Estimated by a model fitted to DFT

Crystal & Functional & Remark & Result \\
\hline
CaAg(001) (Cmcm) grown on CoSi(100) (P2$_{1}$3) & estimated r²SCAN+rVV10 & - & separation work 2.17 J m⁻² \\
Ac(111) (Fm$\bar{3}$m) grown on InSe(0001) (P6$_{3}$/mmc) & estimated r²SCAN+rVV10 & this method failed a lab check: work of separation & separation work 1.71 J m⁻² \\
Ca$_{3}$SnO(110) (Pm$\bar{3}$m) grown on HgCdTe$_{2}$(100) (P$\bar{4}$m2) [zincblende (110)] & estimated r²SCAN+rVV10 & - & separation work 1.51 J m⁻² \\
Cmcm TaB(010) on Cmc21 MoP2(010) & estimated r²SCAN+rVV10 & - & separation work 3.86 J m⁻² \\
Fm-3m Cu(111) on Fd-3m SrPd2(111) & estimated r²SCAN+rVV10 & - & separation work 2.15 J m⁻² \\
LaBi(100) (Fm$\bar{3}$m) grown on In(101) (I4/mmm) & estimated r²SCAN+rVV10 & - & separation work 0.9 J m⁻² \\
Fm-3m CoSi2(111) on Cmcm InBr(010) & estimated r²SCAN+rVV10 & this method failed a lab check: work of separation & separation work 0.62 J m⁻² \\
Zr$_{3}$AlN(001) (Cmcm) grown on YI$_{3}$(0001) (R$\bar{3}$) & estimated r²SCAN+rVV10 & this method failed a lab check: work of separation & separation work 0.44 J m⁻² \\
Cu(111) (Fm$\bar{3}$m) grown on Hf$_{3}$AlN(010) (Cmcm) & estimated r²SCAN+rVV10 & - & separation work 4.01 J m⁻² \\
Ta(110)/BaWO$_{4}$(101) (scheelite type) interface & estimated r²SCAN+rVV10 & this method failed a lab check: a work of adhesion's change between two substrates & ideal work of separation (W$_{sep}$) 0.87 J m⁻² \\
P-3m1 Sc2C(0001) on Fm-3m NiSi2(111) & estimated r²SCAN+rVV10 & - & separation work 3.21 J m⁻² \\
TaC(100) (Fm$\bar{3}$m) grown on BAsO$_{4}$(100) (I$\bar{4}$) & estimated r²SCAN+rVV10 & this method failed a lab check: work of separation & separation work 0.68 J m⁻² \\